Surrogate-model predictions

[ML-estimated HSE06] monoclinic ZrO2, W_Zr-C_i pair: reaction energy gain for W_Zr(-1) + C_i(-2) → W_Zr–C_i(-3) = 0.67 eV
[estimated HSE06] bixbyite In2O3, single Sn atom replacing In as a nearest neighbour of a single Si atom replacing O: binding energy of the pair in charge state 0 = 0.85 eV
[ML-estimated r2SCAN] Al2O3, Co on interstitial sites in charge state +3, θ-phase: migration barrier = 1.47 eV
[ML-HSE06] HfZrO4 (space group Pc), nearest-neighbor pair of Mn on the Hf site and substitutional C on the O sublattice, an ordered alloy (remark: shallow levels aren't counted): transition level for +1/0 relative to the VBM = 3.48 eV
[ML-predicted r2SCAN] ZnSe, Mo atom at an interstitial site in charge state +1, zinc-blende: migration enthalpy = 0.89 eV
[surrogate HSE06] argutite (GeO2), N_O-Na_Ge pair (remark: shallow levels aren't counted): distance of the 0/-1 level below the conduction band = 1.89 eV
[ML-predicted HSE06] β-Si3N4, C on the Si site next to Sn at a Si site: binding energy with the Fermi level at mid-gap = 0.45 eV
[ML-predicted HSE06] diamond cubic Si (space group Fd-3m), nearest-neighbor pair of Zn at a Si site and Al replacing a Si atom (remark: shallow levels aren't counted): ε(0/-1) above the valence band maximum = 0.28 eV